Machine-learning estimates for materials that may not exist.

[ML-r²SCAN and r²SCAN+rVV10] LaAg16Ga8Al7Se32 in P-4, tetragonal: static ε_r = 10.0
[ML-r²SCAN] Si4(CN2)N2 in Pnma, orthorhombic: static ε_r = 8.1
[ML-r²SCANh] Ga4AlN5 in I-4m2, tetragonal: static ε_r = 9.1
[ML-r²SCAN+rVV10 and HSE06] C2H8N10 in P21/c, monoclinic: static ε_r = 3.91
[ML-r²SCAN+rVV10] Tl3Hg2Te2BrCl4 in Ima2, orthorhombic: static ε_r = 21.7
[ML-r²SCAN] TiMnBiO5 in Pnn2, orthorhombic: static ε_r = 44.3
[ML-r²SCAN and r²SCAN+rVV10] LiAu·2H2O in P21/c, monoclinic: static ε_r = 6.04
[ML-r²SCAN] Cs14Sr5Zr3Zn7F50 in C2/m, monoclinic: static ε_r = 9.1
[ML-r²SCAN] Ba4Sb2WO12 in R3m, rhombohedral: static ε_r = 25.3
[ML-r²SCAN+U and HSE06] Hf3SnS4O16 in C2/m: static ε_r = 18.5
[ML-r²SCAN] Na3PS4 in P-421c, tetragonal: static ε_r = 9.9
[ML-r²SCAN] RbBrO3 in R3m, rhombohedral: static ε_r = 5.74
[ML-r²SCAN and r²SCAN+rVV10] GeSb2S2 in P1, triclinic: static ε_r = 15.0
[ML-r²SCAN+U and HSE06] RaFeSn2F8 in P-1, triclinic: static ε_r = 15.9
[ML-r²SCAN] YBi2OsO7 in Amm2, orthorhombic: static ε_r = 48.1
[ML-PBEsol+U] TeMo2O8 in P-1: static ε_r = 29.8
[ML-r²SCAN+D4] NaCaI3 in R3c, rhombohedral: static ε_r = 6.7
[ML-r²SCAN] RaNbInNiO6 in P-1: static ε_r = 18.8
[ML-r²SCAN+U+rVV10, with HSE06's ε∞] Cr2MoO6 in P42/mnm, tetragonal: static ε_r = 21.2
[ML-r²SCAN] SrAl2S4 in Fddd, orthorhombic: static ε_r = 8.0
[ML-r²SCAN] Ag2Cr3Ti4Si3O24 in P1, triclinic: static ε_r = 15.1
[ML-r²SCAN] Co2PoOs2O8 in C2/m, monoclinic: static ε_r = 23.0
[ML-r²SCAN] TlAlHf2O7 in Cmcm: static ε_r = 25.8
[ML-r²SCAN+rVV10] YTl2PSe3S3 in P-1: static ε_r = 16.0
[ML-r²SCAN] RbKZnPb in Amm2, orthorhombic: static ε_r = 14.5
[ML-r²SCAN] PbGeSe2 in Pmc21, orthorhombic: static ε_r = 36.6
[ML-r²SCAN] Ga3Mo2S7 in P-6: static ε_r = 9.3
[ML-HSE] SrCu2O2 in I41/amd: static ε_r = 14.5
[ML-r²SCAN] CuSiAsS in R3m: static ε_r = 11.7
[ML-r²SCAN] SrAl2B2O7 in Imma, orthorhombic: static ε_r = 7.4
[ML-r²SCAN and r²SCAN+rVV10] BaCuBPb4S7 in C2/c: static ε_r = 39.7
[ML-r²SCAN] Ag15Ir15PdPtS32 in P-1, triclinic: static ε_r = 15.0